CsY(SeO3)Br2 (space group P21/c) was studied in ML-r²SCAN+rVV10, where its stiffness coefficient c11 equals 49 GPa.